compound, symmetry, functional, result
CdAl3CN5, "P2_1, No. 4", ML-r2SCAN+rVV10, G 72 GPa
La2V2NiTe8S, P-6m2, ML-HSE06, predicted Eg 0.00 eV